Estimates from a network trained on simulations for known or invented materials (not simulated directly).

Calculations on C6H11Cl13N2Be6 [C2, monoclinic] with ML-r²SCAN+rVV10 yield a mean electron mass of 7.9 m_e.
Calculations on V8Co3GeF48 [P21] with ML-r²SCAN+U yield a mean electron mass of 33 m_e.